# ML estimates

monoclinic Tl₂CaSnI₆ [P2₁/c], (10-2) surface
functional: ML-r2SCAN+rVV10
γ_surf: 0.23 J/m²

monoclinic Li₂NiMn₂AlO₈ [C2/m], (31-1) surface
functional: ML-r2SCAN+U
γ_surf: 1.23 J/m²

KSrBi [Imm2], (110) surface
functional: ML-RPBE
γ_surf: 0.21 J/m²

tetragonal Nb₅S₂ [I4/mmm], (001) surface
functional: ML-DFT-r2SCAN
γ_surf: 0.20 J/m²

Pd8C4O3 [R-3m], (01-15) surface
functional: ML-DFT-r2SCAN
γ_surf: 0.95 J/m²

orthorhombic Lu₃Pt [Pnma], (100) surface
functional: ML-DFT-r2SCAN
γ_surf: 1.28 J/m²

FePd3Pt2 [Cmmm], (001) surface
functional: ML-r2SCAN+rVV10
γ_surf: 2.25 J/m²

Ta2MoRh [Fm-3m], (110) surface
functional: ML-DFT-r2SCAN
γ_surf: 2.52 J/m²

Sr3In2As4 [Pnnm], (001) surface
functional: ML-r2SCAN+rVV10
γ_surf: 0.76 J/m²

rhombohedral Ba₂ZnWO₆ [R-3], (0001) surface
functional: ML-DFT-r2SCAN
γ_surf: 0.92 J/m²

orthorhombic In₁₃Zn₁₁N₁₂ [Pmm2], (102) surface
functional: ML-DFT-r2SCAN
γ_surf: 0.73 J/m²

triclinic In₂SnS₅ [P1], (12-2) surface
functional: ML-r2SCAN+rVV10
γ_surf: 0.44 J/m²

tetragonal LaTa₂Ir₂ [I4/mmm], (107) surface
functional: ML-DFT-r2SCAN
γ_surf: 1.94 J/m²

cubic Tb₃Gd₂Co₂₀Au₅ [F-43m], (331) surface
functional: ML-DFT-r2SCAN
γ_surf: 1.74 J/m²

orthorhombic BaNb₂O₆ [Pnma], (021) surface
functional: ML-DFT-r2SCAN
γ_surf: 0.86 J/m²

orthorhombic Zr₂Bi [Pnnm], (110) surface
functional: ML-DFT-r2SCAN
γ_surf: 1.20 J/m²